Approximate values: calculated results with some random noise added.

At the approximate r2SCAN level, the upper bound to the energy barrier for 2D migration in the (0 1 0) plane for migration of the cobalt interstitial in ordered ferroelectric hafnium zirconate (triply positive) (remark: At the highest saddle the closed shell isn't the lowest electronic state; If the spin changes on the way, to 2 unpaired electrons, the barrier in r2SCAN in the smaller cell could be as low as 3.18 eV; If the spin changes on the way, to 4 unpaired electrons, the barrier in r2SCAN could be as low as 2.86 eV; If the spin changes on the way, to 4 unpaired electrons, the barrier in HSE06 could be as low as 2.88 eV) is about 3.9 eV.
We consider molybdenum-vacancy-assisted migration of molybdenum-site ruthenium in bcc molybdenum, for which the approximate r2SCAN solute-vacancy binding energy (positive = attractive) is 0.41 eV.
With approximate HSE06 with spin–orbit coupling, the segregation energy E_seg from the bulk for the indium dopant replacing silicon at site 1 of atomic plane 2 (coordinated by 4 Si) at the interface between silicon and amorphous Ti₀.₆₂Si₀.₃₈, sample 1 is -0.76 eV.
As for the antimony dopant replacing silicon at site 1 of atomic plane 5 (coordinated by 4 Si) at the interface between silicon and amorphous Mo₀.₃₃Si₀.₆₇, sample 2, the segregation energy E_seg from the bulk with approximate HSE06 with spin–orbit coupling comes out at about -0.43 eV.
The approximate r2SCAN prediction for the E_seg (relative to bulk Si₀.₅Ge₀.₅) of interstitial H at the Si₀.₅Ge₀.₅/Ge(001) interface (1.55×10¹⁴ per cm²) (remark: the alloy is an ordered stand-in) is about 0.08 eV.
With approximate r2SCAN+rVV10 with HSE06 band edges, the E_v(Ga₂AsP) - E_v(Al₂O₃) for P-4m2 Ga2AsP(100) [zincblende (110)] on C2/m Al2O3(100) is 2.4 eV.
Within the approximate HSE06 approximation, the binding energy (neutral defects, > 0 is attractive) for a nearest-neighbor Ti_Mo–Hᵢ pair in 2H-molybdenum(IV) sulfide takes the value 1.63 eV.
For reference, the approximate HSE06 binding energy (neutral defects, > 0 is attractive) for P on Ge's site next to Sn on Ge's site in zinc-blende SiGe (F-43m, an ordered alloy) (remark: P_Ge–Sn_Ge(+1) can rearrange into a lower defect; Sn_Ge(0) can rearrange into a lower defect) is -0.2 eV.
